Cu2CdTiTe4 [I-42m] by ML-HSE06 hybrid DFT -> estimated minimum direct band gap 1.46 eV
Ca3Ga4S9 [Pbcn] by ML-r2SCAN meta-GGA -> estimated minimum direct band gap 3.12 eV
Nb2O5 [P63/mmc] by ML-HSE06 hybrid DFT -> estimated minimum direct band gap 3.77 eV
Sr2Sn(OH)6 [P21/c] by ML-r2SCAN meta-GGA -> estimated minimum direct band gap 4.21 eV
CuRuF7 [P21/c] by ML-r2SCAN meta-GGA -> estimated minimum direct band gap 0.99 eV
LiMgGaN2 [I-4m2] by ML-HSE06 hybrid DFT -> estimated minimum direct band gap 2.97 eV
AgKY2Cl8 [Cmmm] by ML-r²SCAN+rVV10 -> estimated minimum direct band gap 3.35 eV
Fe2TeS2 [I41md] by ML-r2SCAN meta-GGA -> estimated minimum direct band gap 0.92 eV
Cd(AsF6)F [P-1] by ML-HSE06 hybrid DFT -> estimated minimum direct band gap 6.07 eV
YAgOSe [P21] by ML-r2SCAN meta-GGA -> estimated minimum direct band gap 1.78 eV
CsNaCd2P2 [P-3m1] by ML-HSE06 hybrid DFT -> estimated minimum direct band gap 1.03 eV
Ba3CaSb2O9 [R3m] by ML-HSE06 hybrid DFT -> estimated minimum direct band gap 4.93 eV